ML-r²SCAN+rVV10 predicts that amorphous C61H22Sr17 at 2.321 g/cm³ (remark: a learned potential made the glass) has a Young's modulus of 133 GPa.
ML-r²SCAN+rVV10 gives amorphous Hf80W20 oxide (remark: a learned potential made the glass) a Young's modulus of 111 GPa.
ML-r²SCAN+rVV10 gives amorphous Fe63Ca37 oxide (remark: a learned potential made the glass) a Young's modulus of 83 GPa.
ML-r²SCAN+rVV10 gives amorphous Mo71Zr10B10Ca9 oxide (remark: a learned potential made the glass) a Young's modulus of 44.7 GPa.
ML-r²SCAN+rVV10 predicts that glassy zinc indium aluminum oxide (Zn0.59In0.26Al0.15O1.205) (remark: a learned potential made the glass) has a Young's modulus of 100 GPa.
ML-r²SCAN+rVV10 predicts that glassy SiLaON (19.9 at.% Si, 19.1 at.% La, 45.7 at.% O and 15.2 at.% N) (remark: a learned potential made the glass) has a Young's modulus of 90 GPa.
ML-r²SCAN+rVV10 predicts that amorphous Si39C53H8 at 2.130 g/cm³ (remark: a learned potential made the glass) has a Young's modulus of 161 GPa.
ML-r²SCAN+rVV10 gives amorphous Al55Sc27Si12Hf6 oxynitride with 76% N (remark: a learned potential made the glass) a Young's modulus of 189 GPa.
ML-r²SCAN+rVV10 gives amorphous Si59Al27Ni14 oxynitride with 50% N (remark: a learned potential made the glass) a Young's modulus of 166 GPa.
ML-r²SCAN+rVV10 gives glassy scandium barium boron oxide (Sc0.67Ba0.24B0.09O1.38) (remark: a learned potential made the glass) a Young's modulus of 86 GPa.
ML-r²SCAN+rVV10 predicts that glassy yttrium hafnium silicon oxide (Y0.51Hf0.39Si0.1O1.745) (remark: a learned potential made the glass) has a Young's modulus of 122 GPa.
ML-r²SCAN+rVV10 gives amorphous B72H21C7 at 2.381 g/cm³ (remark: a learned potential made the glass) a Young's modulus of 353 GPa.
ML-r²SCAN+rVV10 predicts that glassy tantalum sodium boron oxide (Ta0.64Na0.24B0.12O1.9) (remark: a learned potential made the glass) has a Young's modulus of 73 GPa.
ML-r²SCAN+rVV10 gives glassy Te-As-Si (26 at.% As and 13 at.% Si, balance Te) (remark: a learned potential made the glass) a Young's modulus of 18.3 GPa.
ML-r²SCAN+rVV10 gives glassy silicon boron aluminum oxide (Si0.41B0.37Al0.22O1.705) (remark: a learned potential made the glass) a Young's modulus of 55 GPa.
ML-r²SCAN+rVV10 predicts that amorphous Si83Zr17 oxynitride with 17% N (remark: a learned potential made the glass) has a Young's modulus of 91 GPa.
ML-r²SCAN+rVV10 predicts that glassy BAlON (23.4 at.% B, 19.1 at.% Al, 44.8 at.% O and 12.6 at.% N) (remark: a learned potential made the glass) has a Young's modulus of 107 GPa.
ML-r²SCAN+rVV10 gives amorphous Zr80Si20 oxide (remark: a learned potential made the glass) a Young's modulus of 123 GPa.
ML-r²SCAN+rVV10 gives glassy Zr-C-N (27 at.% C and 14 at.% N, balance Zr, 2.226 g/cm3) (remark: a learned potential made the glass) a Young's modulus of 154 GPa.
ML-r²SCAN+rVV10 gives glassy aluminum lanthanum germanium zirconium oxide (Al0.46La0.31Ge0.16Zr0.07O1.615) (remark: a learned potential made the glass) a Young's modulus of 99 GPa.
ML-r²SCAN+rVV10 predicts that glassy lead hafnium tantalum oxide (Pb0.38Hf0.32Ta0.3O1.77) (remark: a learned potential made the glass) has a Young's modulus of 66 GPa.
ML-r²SCAN+rVV10 predicts that glassy As-S-Ge-Te (25 at.% S, 14 at.% Ge and 7 at.% Te, balance As) (remark: a learned potential made the glass) has a Young's modulus of 24.9 GPa.
ML-r²SCAN+rVV10 predicts that glassy SiZrON (29 at.% Si, 5.1 at.% Zr, 61.3 at.% O and 4.6 at.% N) (remark: a learned potential made the glass) has a Young's modulus of 76 GPa.
ML-r2SCAN meta-GGA gives melt-quenched amorphous Fe-B-Co (23 at.% B and 5 at.% Co, balance Fe) (remark: a learned potential made the glass; the modulus is about 15% above a fully relaxed glass's) a Young's modulus of 184 GPa.
ML-r²SCAN+rVV10 predicts that glassy silicon aluminum boron oxide (Si0.55Al0.24B0.21O1.775) (remark: a learned potential made the glass) has a Young's modulus of 63 GPa.
ML-r2SCAN meta-GGA gives amorphous Fe65B20C8W7 (remark: a learned potential made the glass; the modulus is about 15% above a fully relaxed glass's) a Young's modulus of 192 GPa.
ML-r²SCAN+rVV10 predicts that amorphous Ga34As8Te58 (remark: a learned potential made the glass) has a Young's modulus of 28.1 GPa.
ML-r²SCAN+rVV10 gives amorphous Si74Al26 oxynitride with 38% N (remark: a learned potential made the glass) a Young's modulus of 149 GPa.
ML-r²SCAN+rVV10 predicts that glassy AlHfLaON (21.2 at.% Al, 11.7 at.% Hf, 10.4 at.% La, 28.3 at.% O and 28.3 at.% N) (remark: a learned potential made the glass) has a Young's modulus of 130 GPa.
ML-r²SCAN+rVV10 gives glassy ITZO (Zn:Sn:In = 40:39:21) (remark: a learned potential made the glass) a Young's modulus of 113 GPa.
ML-r²SCAN+rVV10 predicts that amorphous In56Zr23S21 oxide (remark: a learned potential made the glass) has a Young's modulus of 91 GPa.
ML-r²SCAN+rVV10 predicts that glassy lanthanum tantalum silicon oxide (La0.39Ta0.37Si0.24O1.99) (remark: a learned potential made the glass) has a Young's modulus of 80 GPa.